Estimates, from a fitted model

# ML-estimated ionization energy [electronvolts]; ML-estimated melting temperature [kelvin]; ML-estimated energy gap [eV]; ML-estimated volume per atom V₀ [Å³]; ML-estimated highest phonon frequency [cm-1]
KAgHf$_{2}$S$_{2}$N$_{2}$ 4.8 1600 1.94 18.56 610
Te$_{0.5}$S$_{0.5}$ 5.6 590 1.38 27.7 320
BaTi$_{0.98}$Nb$_{0.02}$O$_{3}$ (Pm-3m) 6.8 2100 3.15 12.73 520
Eu$_{2}$NCl 3.1 1600 1.21 22.8 290
K$_{3}$Eu$_{4}$Cd$_{2}$SbAs$_{4}$ 2.9 1300 0.74 30.1 190
InAs$_{0.48}$P$_{0.52}$ 5.6 1200 0.88 26.5 310
PO$_{2}$ 8.3 610 6.58 13.53 1300